monoclinic MoTe2(001) contact on rhombohedral CuInO2(01-12)
functional: ML-r²SCAN+rVV10 with HSE06 band edges
remark: this method failed a lab check
Schottky barrier to the conduction band: 0.8 eV

cubic LaBi(100) contact on hexagonal BN(0001)
functional: ML-r²SCAN+rVV10 with HSE06 band edges
remark: this method failed a lab check
Schottky barrier to the conduction band: 2.2 eV

hexagonal Lu(10-10) contact on hexagonal BaAgSb(10-10)
functional: ML-r²SCAN+rVV10 with HSE06 band edges
remark: this method failed a lab check
Schottky barrier to the conduction band: 0.4 eV

hexagonal C(0001) contact on tetragonal InGaP2(100) [zincblende (110)]
functional: ML-r²SCAN+rVV10 with HSE06 band edges
remark: this method failed a lab check
Schottky barrier to the conduction band: 0.8 eV